ML estimates for real and hypothetical materials

According to an ML model of a dielectric-dependent hybrid + spin-orbit coupling, β-Ga2O3/β-Al0.25Ga1.75O3 on β-In0.25Ga1.75O3(010) (remark: this method failed a lab check) has a conduction band offset ΔEc (positive if lower in β-Ga₂O₃) of 0.22 eV. At the ML model of a dielectric-dependent hybrid + spin-orbit coupling level, the SrSnO₃/BaTiₓGe₁₋ₓO₃ (x = 0.25) interface, strained to NaNbO₃ (001) (remark: this method failed a lab check) shows a conduction band offset ΔEc (positive if lower in SrSnO₃) of -0.50 eV. At the ML model of a dielectric-dependent hybrid + spin-orbit coupling level, the SrSnO₃/La₀.₅Bi₀.₅In₀.₅Y₀.₅O₃ interface, strained to LaInO₃ (001) (remark: this method failed a lab check) shows a conduction band offset ΔEc (positive if lower in SrSnO₃) of 1.49 eV. At the ML model of a dielectric-dependent hybrid + spin-orbit coupling level, the β-(AlₓGa₁₋ₓ)₂O₃ (x = 0.25)/β-Al₀.₅In₀.₂₅Ga₁.₂₅O₃ interface, strained to β-Al₀.₂₅Ga₁.₇₅O₃ (010) (remark: this method failed a lab check) shows a conduction band offset ΔEc (positive if lower in β-Al₀.₅Ga₁.₅O₃) of -0.28 eV. At the ML model of a dielectric-dependent hybrid + spin-orbit coupling level, the NaNbO₃/NaTaO₃ interface, strained to NaTaO₃ (001) (remark: this method failed a lab check) shows a conduction band offset ΔEc (positive if lower in NaNbO₃) of 0.75 eV. At the ML model of a dielectric-dependent hybrid + spin-orbit coupling level, the NaTaₓSb₁₋ₓO₃ (x = 0.25)/LaGaO₃ interface, strained to LSAT (001) (remark: this method failed a lab check) shows a conduction band offset ΔEc (positive if lower in NaTa₀.₂₅Sb₀.₇₅O₃) of 1.91 eV. At the ML model of a dielectric-dependent hybrid + spin-orbit coupling level, the BaₓCa₁₋ₓTiO₃ (x = 0.5)/KₓAg₁₋ₓTaO₃ (x = 0.5) interface, strained to NdScO₃ (001) (remark: this method failed a lab check) shows a conduction band offset ΔEc (positive if lower in Ba₀.₅Ca₀.₅TiO₃) of 0.18 eV. At the ML model of a dielectric-dependent hybrid + spin-orbit coupling level, NaTa0.25Sb0.75O3/Ba0.5Pb0.5SnO3 on LaAl0.5Ga0.5O3(001) (remark: this method failed a lab check) shows a conduction band offset ΔEc (positive if lower in NaTa₀.₂₅Sb₀.₇₅O₃) of -0.39 eV.